Neural-network predictions for real and hypothetical materials (not calculations):

NbCu9Ge3O17 (C2/m) / ML-r2SCAN meta-GGA / magnitude of the spin polarization at the Fermi level 72.1 %